Machine-learning estimates, not calculations

| Compound | Method | Remark | Result |
|---|---|---|---|
| L12 ScRh3(110)/orthorhombic Sb2S3(101) junction | ML-r²SCAN+rVV10 | this method failed a lab check: work of separation | interface separation energy 2.5 J/m² |
| Sr(111)/scheelite-structured HfGeO4(112) | ML-r²SCAN+rVV10 | this method failed a lab check: a work of adhesion's change between two substrates | work of interfacial separation per unit area 2.5 J/m² |
| cubic GaAs(100)/tetragonal BaHfN2(001) junction | ML-r²SCAN+rVV10 | - | interface separation energy 1.3 J/m² |
| rhombohedral NaLuS2(10-14)/orthorhombic KO(110) junction | ML-r²SCAN+rVV10 | - | interface separation energy 0.8 J/m² |
| Pnma Co2Si(001) on I4/mcm W5Si3(110) | ML-r²SCAN+rVV10 | - | interface separation energy 4.4 J/m² |
| I4/mcm Mo2B(211) on I4/mmm Pt2Si(112) | ML-r²SCAN+rVV10 | - | interface separation energy 3.8 J/m² |
| α-Ta(111)/L21 Co2MnSn(111) junction | ML-r²SCAN+rVV10 | - | interface separation energy 5.1 J/m² |
| monoclinic TaSb2(001)/chalcopyrite CaGeN2(110) junction | ML-r²SCAN+rVV10 | this method failed a lab check: work of separation | interface separation energy 2.4 J/m² |
| Cmcm HfGe2(010) on P-3m1 SnS2(0001) | ML-r²SCAN+rVV10 | this method failed a lab check: work of separation | interface separation energy 1.7 J/m² |
| fcc Ac(100)/tetragonal SrHBr(001) junction | ML-r²SCAN+rVV10 | this method failed a lab check: work of separation | interface separation energy 0.4 J/m² |
| Pbcn V2C(110) on Pnma Ca2Ge(001) | ML-r²SCAN+rVV10 | this method failed a lab check: work of separation | interface separation energy 2.4 J/m² |
| hexagonal MoC(10-11)/orthorhombic HfSi(210) junction | ML-r²SCAN+rVV10 | - | interface separation energy 3.1 J/m² |
| hexagonal Tm(10-10)/orthorhombic antiperovskite Ba3GeO(010) junction | ML-r²SCAN+rVV10 | this method failed a lab check: work of separation | interface separation energy 1.5 J/m² |
| La(001)/GeO2(0001) (quartz type) | ML-r²SCAN+rVV10 | this method failed a lab check: a work of adhesion's change between two substrates | work of interfacial separation per unit area 2.2 J/m² |
| orthorhombic Ru5Si3(010)/fcc Au(110) junction | ML-r²SCAN+rVV10 | - | interface separation energy 3.1 J/m² |
| fcc Cu(111)/orthorhombic AgCuS(001) junction | ML-r²SCAN+rVV10 | this method failed a lab check: work of separation | interface separation energy 2.1 J/m² |
| cubic YH2(111)/cubic C(110) junction | ML-r²SCAN+rVV10 | this method failed a lab check: work of separation | interface separation energy 2.9 J/m² |
| hexagonal Zn(0001)/trigonal TiS2(0001) junction | ML-r²SCAN+rVV10 | this method failed a lab check: work of separation | interface separation energy 0.8 J/m² |
| CsCl-type SmRh(100)/rhombohedral KYS2(0001) junction | ML-r²SCAN+rVV10 | this method failed a lab check: work of separation | interface separation energy 0.8 J/m² |
| P4/nmm LaCuOSe(100) on Fm-3m ThO2(110) | ML-r²SCAN+rVV10 | - | interface separation energy 1.2 J/m² |
| δ-Ni2Si(100)/monoclinic TaSb2(20-1) junction | ML-r²SCAN+rVV10 | - | interface separation energy 2.6 J/m² |
| cubic YPd3(100)/orthorhombic CaH2(001) junction | ML-r²SCAN+rVV10 | this method failed a lab check: work of separation | interface separation energy 1.8 J/m² |
| TaN(10-10) (P-6m2)/orthorhombic SiSe2(110) junction | ML-r²SCAN+rVV10 | this method failed a lab check: work of separation | interface separation energy 0.3 J/m² |
| Pm-3m Ti3AlC(100) on P63/mmc Cr2AlC(0001) | ML-r²SCAN+rVV10 | - | interface separation energy 4.8 J/m² |
| cubic PdCu3(100)/cubic ZrN(100) junction | ML-r²SCAN+rVV10 | - | interface separation energy 2.6 J/m² |
| A15 Nb3Te(111)/hexagonal ZnS(10-10) junction | ML-r²SCAN+rVV10 | this method failed a lab check: work of separation | interface separation energy 2 J/m² |
| tetragonal CoSn2(110)/C15 NdMg2(100) junction | ML-r²SCAN+rVV10 | - | interface separation energy 2.5 J/m² |
| I4/mmm TaNi2(001) on F-43m YNiSb(100) | ML-r²SCAN+rVV10 | this method failed a lab check: work of separation | interface separation energy 3 J/m² |
| R-3m RbTmO2(0001) on I-42d CuInSe2(103) | ML-r²SCAN+rVV10 | - | interface separation energy 0.4 J/m² |
| half-Heusler LiAlSi(110)/hexagonal BaAgSb(10-10) junction | ML-r²SCAN+rVV10 | - | interface separation energy 0.7 J/m² |
| C49 ZrSi2(021)/hexagonal YB2(11-20) junction | ML-r²SCAN+rVV10 | - | interface separation energy 2.7 J/m² |
| I4/mcm Mo5Si3(110) on I-43d Th3P4(110) | ML-r²SCAN+rVV10 | this method failed a lab check: work of separation | interface separation energy 3 J/m² |